Formula, Symmetry, Case, Functional, Valence band maximum below the vacuum level [eV]
Sb₂Se₂S, Pnma, "(010) facet, from the bulk band edges", ML-r2SCAN+rVV10, 5.43